Properties predicted by machine learning for real and hypothetical materials

We ran ML-r2SCAN+rVV10 with HSE06 band edges on the Fm-3m Co2FeAl(110)/F-43m AlAs(110) interface (remark: this method failed a lab check) and found that its electron barrier height is 0.58 eV. We ran ML-r²SCAN on V3Cr2Al (P4/mmm) and found that its plasma frequency ωp is 2.60 eV. When a (100)-oriented surface of zinc orthotitanate (C2/m) is calculated with ML-r²SCAN, the ionization energy is 6.20 eV. We ran ML-r2SCAN+rVV10 on a (011)-oriented surface of In3SbSe3 (Pnma) and found that its ionization energy is 5.50 eV. When Bi(0001) on ZrO2(−111) (baddeleyite structure) is calculated with ML-r2SCAN+rVV10 with HSE06 band edges, the electron barrier height is 1.51 eV. We ran ML-r2SCAN+rVV10 with HSE06 band edges on Sn(100)/PtSe2 monolayer (remark: this method failed a lab check) and found that its electron barrier height is 0.71 eV. When NaTa0.25Sb0.75O3/LaIn0.5Lu0.5O3 on BaTiO3(001) is calculated with an ML model of a dielectric-dependent hybrid+SOC (remark: this method failed a lab check), the Ec(LaIn0.5Lu0.5O3) - Ec(NaTa0.25Sb0.75O3) is 3.24 eV. When the amorphous HfO2/PdW interface is calculated with ML-r²SCAN (remark: a learned potential made the glass; this method failed a lab check), the EWF is 4.29 eV.